About these data: all values are estimated by a machine-learned model of the named method and are neither calculated nor measured. Some random noise has been added.

At the ML-DFT-r2SCAN level, the segregation energy (dopant energy at the best interface site minus that inside the semiconductor) for TaNi2Ga on Si (110) with the Zn-on-Si substitution at the interface (remark: an idealized interface) is -1.8 eV.
This section concerns one vanadium atom in an interstitial position placed at the Ga-on-SiGe (001) interface (remark: an idealized interface), whose segregation energy (negative when the best interface site is more stable than a site inside the semiconductor) in ML-DFT-r2SCAN is -1.7 eV.
Method: ML-DFT-r2SCAN; property: segregation energy; structure: the O_i defect at the plane of contact between ScNi2Ga and Si (001) (remark: an idealized interface); value: -0.75 eV.
For reference, the ML-DFT-r2SCAN bulk-to-interface segregation energy for C on the Si sublattice where ZrRh3 (relaxed from COD 1539035) meets Si (001) (remark: an idealized interface) is about -1.13 eV.
If ML-DFT-r2SCAN is used for Mg substituting for Si at an interface site in the Zn/Si (001) stack (remark: an idealized interface), the resulting interfacial dopant segregation energy is about -2.7 eV.
The table lists the ML-DFT-r2SCAN segregation energy (energy change on moving the dopant from inside the semiconductor to its most stable interface site) for a substitutional Be atom at the interface of Si (001) with an overlayer of ScP (remark: an idealized interface) as -2.5 eV.
The ML-DFT-r2SCAN segregation energy for the Pt2Si/Si (111) heterointerface hosting an extra Li atom between lattice sites (remark: an idealized interface) is about -1.2 eV.
The entry for Ga at a site normally held by Si at the interface of Si (001) with an overlayer of Ni3Ge (Cu3Au type) (remark: an idealized interface) records the ML-DFT-r2SCAN energy of segregation (dopant at the optimal interface site minus dopant in the semiconductor) as -0.81 eV.
If you need the bulk-to-interface transfer energy (dopant energy at the best interface site minus that in the semiconductor) for an interface between Mo and Ge (110) containing an interstitial Au atom (remark: an idealized interface), ML-DFT-r2SCAN gives about -3.1 eV.
The ML-DFT-r2SCAN segregation energy (final minus initial energy as the dopant leaves the semiconductor interior for the best interface site) for an interstitial W atom at the boundary between Si (110) and a film of EuSi2 (remark: an idealized interface) is -2.39 eV.
Question: For the Zn_Si substitutional defect placed at the Al-on-SiGe (001) interface (remark: an idealized interface), what is the segregation energy (best interface site versus semiconductor bulk, negative values favour pile-up) in ML-DFT-r2SCAN? Answer: -0.2 eV.
The predicted bulk-to-interface segregation energy for a single B atom replacing Ge at the Ge (110) face beneath a layer of ZrNi2Ga (relaxed from COD 1522464) (remark: an idealized interface), using ML-DFT-r2SCAN, is -0.84 eV.
When a single P atom replacing Si sitting between the ZrGe film and the Si (001) surface (remark: an idealized interface) is treated with ML-DFT-r2SCAN, the segregation energy (final minus initial energy as the dopant leaves the semiconductor interior for the best interface site) is about -1.7 eV.
